Estimated by a model fitted to DFT

compound; space group; case; theory; remark; transition level ε(0/+) measured from the VBM [eV]
ZnTe; F-43m; defect pair of a manganese substitutional on zinc and a phosphorus substitutional on zinc (MnZn–PZn); surrogate HSE06; shallow levels aren't counted; 1.03